Machine-learning estimates, not calculations

ML-estimated hybrid DFT (HSE06) gives W on Hf's site next to interstitial Cu in monoclinic HfO2 (space group P21/c) (remark: shallow levels aren't counted) an acceptor level (0/-1) below Ec of 0.83 eV. ML-predicted hybrid DFT (HSE06) gives Se on Si's site next to interstitial F in diamond cubic Si (space group Fd-3m) a binding energy (energy released on pairing) for Se_Si⁺¹ + F_i⁻¹ -> (Se_Si-F_i)⁰ of 1.09 eV. ML-predicted hybrid DFT (HSE06) gives the Si_Zn–F_i pair in cubic ZnS a binding energy (energy released on pairing) for Fermi energy at the conduction band edge of 0.45 eV. ML-hybrid DFT (HSE06) gives the N_O–Sr_Si pair in α-quartz SiO2 a binding energy (energy released on pairing) for N_O⁰ + Sr_Si⁻¹ -> (N_O-Sr_Si)⁻¹ of 1.94 eV.